| formula | theory | remark | valence band offset Ev(first layer) − Ev(second layer) [eV] |
|---|---|---|---|
| PbHfO3/LaAl0.5Ga0.5O3 heterojunction on a (001) LaScO3 substrate | an ML model of a dielectric-dependent hybrid + spin-orbit coupling | this method failed a lab check | 0.74 |
| SrHfO3/KNbO3 heterojunction on a (001) KTaO3 substrate | an ML model of a dielectric-dependent hybrid + spin-orbit coupling | this method failed a lab check | -0.39 |
| K0.5Na0.5NbO3/Ba0.5Sr0.5Hf0.25Ti0.75O3 heterojunction on a (001) Y0.5Bi0.5Sc0.5Lu0.5O3 substrate | an ML model of a dielectric-dependent hybrid + spin-orbit coupling | this method failed a lab check | 0.08 |
| Sr0.5Ca0.5HfO3/AgNbO3 heterojunction on a (001) CaHfO3 substrate | an ML model of a dielectric-dependent hybrid + spin-orbit coupling | this method failed a lab check | -1.30 |
| β-Al1.25Ga0.75O3/β-Al1.25In0.5Ga0.25O3 on β-AlGaO3(010) | an ML model of a dielectric-dependent hybrid + spin-orbit coupling | this method failed a lab check | 0.02 |
| LaGaO3/LaAlO3 heterojunction on a (001) PbZr0.5Ge0.5O3 substrate | an ML model of a dielectric-dependent hybrid + spin-orbit coupling | this method failed a lab check | -0.11 |
| KTa0.75Sb0.25O3/PbSnO3 on BaTiO3(001) | an ML model of a dielectric-dependent hybrid + spin-orbit coupling | this method failed a lab check | -0.82 |
| BaZr0.25Ge0.75O3/NaTaO3 heterojunction on a (001) KTaO3 substrate | an ML model of a dielectric-dependent hybrid + spin-orbit coupling | this method failed a lab check | 0.19 |
| β-Al0.25In0.25Ga1.5O3/β-Al1.5In0.5O3 on β-In0.25Ga1.75O3(010) | an ML model of a dielectric-dependent hybrid + spin-orbit coupling | this method failed a lab check | 0.25 |
| SrSn0.25Ti0.75O3/PbHfO3 heterojunction on a (001) BaTiO3 substrate | an ML model of a dielectric-dependent hybrid + spin-orbit coupling | this method failed a lab check | -0.74 |
| β-Al1.5In0.5O3/β-Al1.25In0.5Ga0.25O3 heterojunction on a (001) β-AlGaO3 substrate | an ML model of a dielectric-dependent hybrid + spin-orbit coupling | this method failed a lab check | -0.16 |
| La0.5Bi0.5Al0.25Sc0.75O3/PbTiO3 heterojunction on a (001) BaSn0.5Ge0.5O3 substrate | an ML model of a dielectric-dependent hybrid + spin-orbit coupling | this method failed a lab check | -0.24 |
| β-Ga2O3/β-Al0.75In0.5Ga0.75O3 heterojunction on a (−201) β-Al0.75Ga1.25O3 substrate | an ML model of a dielectric-dependent hybrid + spin-orbit coupling | this method failed a lab check | -0.36 |
| KTaO3/Sr0.5Ca0.5Zr0.5Ti0.5O3 heterojunction on a (001) Y0.5Bi0.5ScO3 substrate | an ML model of a dielectric-dependent hybrid + spin-orbit coupling | this method failed a lab check | 0.12 |
| β-Al0.75In0.25GaO3/β-Al0.5In0.25Ga1.25O3 heterojunction on a (010) β-Ga2O3 substrate | an ML model of a dielectric-dependent hybrid + spin-orbit coupling | this method failed a lab check | -0.08 |
| SrZr0.5Hf0.5O3/Ba0.5Sr0.5ZrO3 heterojunction on a (001) Ca0.5Pb0.5HfO3 substrate | an ML model of a dielectric-dependent hybrid + spin-orbit coupling | this method failed a lab check | -0.02 |
| YGaO3/Y0.5Bi0.5ScO3 heterojunction on a (001) SrTiO3 substrate | an ML model of a dielectric-dependent hybrid + spin-orbit coupling | this method failed a lab check | -1.11 |
| PbTiO3/LaGaO3 on LaAl0.75In0.25O3(001) | an ML model of a dielectric-dependent hybrid + spin-orbit coupling | this method failed a lab check | 1.39 |
| La0.5Y0.5Al0.5In0.5O3/Na0.5Ag0.5TaO3 heterojunction on a (001) AgTa0.25Sb0.75O3 substrate | an ML model of a dielectric-dependent hybrid + spin-orbit coupling | this method failed a lab check | -0.66 |
| β-Al0.25In0.25Ga1.5O3/β-Al1.5In0.25Ga0.25O3 heterojunction on a (−201) β-Al0.75Ga1.25O3 substrate | an ML model of a dielectric-dependent hybrid + spin-orbit coupling | this method failed a lab check | 0.33 |
| La0.5Bi0.5LuO3/KNbO3 on SrZr0.75Hf0.25O3(001) | an ML model of a dielectric-dependent hybrid + spin-orbit coupling | this method failed a lab check | 0.58 |
| β-Al0.75Ga1.25O3/β-Al1.5Ga0.5O3 heterojunction on a (010) β-Al0.25Ga1.75O3 substrate | an ML model of a dielectric-dependent hybrid + spin-orbit coupling | this method failed a lab check | 0.15 |
| BaHf0.75Sn0.25O3/CaTiO3 heterojunction on a (001) Ba0.5Pb0.5TiO3 substrate | an ML model of a dielectric-dependent hybrid + spin-orbit coupling | this method failed a lab check | -0.57 |
| β-Al0.75In0.5Ga0.75O3/β-AlGaO3 heterojunction on a (001) β-Al0.75Ga1.25O3 substrate | an ML model of a dielectric-dependent hybrid + spin-orbit coupling | this method failed a lab check | 0.34 |